Neural-network predictions for possibly hypothetical materials.

When SrSnO3/Sr0.5Ca0.5Sn0.25Ti0.75O3, (001) orientation, at the in-plane lattice constant of NaNbO3 is calculated with an ML model of a dielectric-dependent hybrid with spin–orbit coupling (remark: this method failed a lab check), the Ec(Sr0.5Ca0.5Sn0.25Ti0.75O3) - Ec(SrSnO3) is -0.12 eV.
We ran an ML model of a dielectric-dependent hybrid with spin–orbit coupling on β-Al0.75In0.5Ga0.75O3/β-Al1.25Ga0.75O3, (010) orientation, at the in-plane lattice constant of β-Al1.25Ga0.75O3 (remark: this method failed a lab check) and found that its Ec(β-Al1.25Ga0.75O3) - Ec(β-Al0.75In0.5Ga0.75O3) is 1.57 eV.
When β-Al0.75In0.25GaO3/β-Al1.25In0.25Ga0.5O3, (−201) orientation, at the in-plane lattice constant of β-Al1.25Ga0.75O3 is calculated with an ML model of a dielectric-dependent hybrid with spin–orbit coupling (remark: this method failed a lab check), the Ec(β-Al1.25In0.25Ga0.5O3) - Ec(β-Al0.75In0.25GaO3) is 0.28 eV.
When SrHf0.5Ti0.5O3/PbHf0.5Sn0.5O3 on Ba0.5Pb0.5TiO3(001) is calculated with an ML model of a dielectric-dependent hybrid with spin–orbit coupling (remark: this method failed a lab check), the Ec(PbHf0.5Sn0.5O3) - Ec(SrHf0.5Ti0.5O3) is -0.62 eV.
When β-AlIn0.5Ga0.5O3/β-Al0.75Ga1.25O3, (−201) orientation, at the in-plane lattice constant of β-Al0.5In0.25Ga1.25O3 is calculated with an ML model of a dielectric-dependent hybrid with spin–orbit coupling (remark: this method failed a lab check), the Ec(β-Al0.75Ga1.25O3) - Ec(β-AlIn0.5Ga0.5O3) is 0.21 eV.
We ran an ML model of a dielectric-dependent hybrid with spin–orbit coupling on Y0.5Bi0.5ScO3/SrHf0.25Sn0.75O3, (001) orientation, at the in-plane lattice constant of CaTi0.75Ge0.25O3 (remark: this method failed a lab check) and found that its Ec(SrHf0.25Sn0.75O3) - Ec(Y0.5Bi0.5ScO3) is -0.17 eV.
When β-Al0.5In0.25Ga1.25O3/β-AlIn0.25Ga0.75O3, (−201) orientation, at the in-plane lattice constant of β-Al1.25In0.25Ga0.5O3 is calculated with an ML model of a dielectric-dependent hybrid with spin–orbit coupling (remark: this method failed a lab check), the Ec(β-AlIn0.25Ga0.75O3) - Ec(β-Al0.5In0.25Ga1.25O3) is 0.37 eV.
We ran an ML model of a dielectric-dependent hybrid with spin–orbit coupling on β-AlIn0.25Ga0.75O3/β-AlIn0.5Ga0.5O3 on β-Ga2O3(010) (remark: this method failed a lab check) and found that its Ec(β-AlIn0.5Ga0.5O3) - Ec(β-AlIn0.25Ga0.75O3) is -0.59 eV.
When β-Al1.5In0.25Ga0.25O3/β-Al0.75Ga1.25O3, (−201) orientation, at the in-plane lattice constant of β-Al0.5Ga1.5O3 is calculated with an ML model of a dielectric-dependent hybrid with spin–orbit coupling (remark: this method failed a lab check), the Ec(β-Al0.75Ga1.25O3) - Ec(β-Al1.5In0.25Ga0.25O3) is -0.41 eV.
When β-ScGaO3/β-Al0.5In0.25Ga1.25O3, (010) orientation, at the in-plane lattice constant of β-Ga2O3 is calculated with an ML model of a dielectric-dependent hybrid with spin–orbit coupling (remark: this method failed a lab check), the Ec(β-Al0.5In0.25Ga1.25O3) - Ec(β-ScGaO3) is -0.96 eV.
When K0.5Ag0.5Nb0.75Sb0.25O3/BaHf0.25Ti0.75O3, (001) orientation, at the in-plane lattice constant of SrTiO3 is calculated with an ML model of a dielectric-dependent hybrid with spin–orbit coupling (remark: this method failed a lab check), the Ec(BaHf0.25Ti0.75O3) - Ec(K0.5Ag0.5Nb0.75Sb0.25O3) is 0.45 eV.
When Ba0.5Ca0.5ZrO3/BaSn0.25Ti0.75O3, (001) orientation, at the in-plane lattice constant of Ba0.5Sr0.5HfO3 is calculated with an ML model of a dielectric-dependent hybrid with spin–orbit coupling (remark: this method failed a lab check), the Ec(BaSn0.25Ti0.75O3) - Ec(Ba0.5Ca0.5ZrO3) is -1.66 eV.